Calculated results with some random noise added

Crystal; System; Method; Remark; Result
3C-SiC; H hopping between interstitial positions, singly positive; approximate HSE; -; 3D migration barrier 0.4 eV
zinc-blende BN; C hopping between interstitial positions, doubly positive; approximate HSE; -; 3D migration barrier 1.79 eV
MgO; Ga hopping between interstitial positions, triply positive; approximate r²SCAN; -; 3D migration barrier 0.38 eV
corundum Al2O3; Cl hopping between interstitial positions, singly negative; approximate HSE; "In r2SCAN a form with the displaced host atom further from the guest, or the host further rearranged, lies up to 0.2 eV below the lowest compact form; The r2SCAN search in 270 sites also met a path whose top is at only about 0.8 eV"; 3D migration barrier 1.36 eV
α-quartz GeO2; Pt hopping between interstitial positions, doubly positive; approximate HSE; -; migration energy (Em) parallel to [0 0 1] 0.99 eV